# Approximate values from a learned model

Within ML-r2SCAN, crystalline VW on amorphous Al2O3 (remark: a learned potential made the glass) is found to have a unrelaxed work of separation of 3.0 J/m². Within ML-r2SCAN, the (112) surface of Pt2ZrO6 (platinum zirconium oxide) (space group #14) is found to have a surface energy of 1.6 J/m².